At the ML-r²SCAN with HSE06 band edges level, interstitial O (O(i)) in monoclinic Ba3W2O9 (#15) (under the most favorable growth conditions for the defect) (remark: further charges may be stable) shows a formation energy (EF = Eg/2) of 2.46 eV.